{"compound": "Al3Sc(111) on zircon-type HfSiO4(101)", "method": "ML-r²SCAN+rVV10", "remark": "this method failed a lab check", "reversible work per unit area to separate the interface into two free surfaces [J m-2]": 1.30}